Estimated by a model fitted to DFT

face-centered cubic Rh(111) deposited on cubic AlP(100) was studied in estimated r2SCAN+rVV10 (remark: this method failed a lab check: work of separation), where its interfacial work of separation equals 3.42 J/m^2.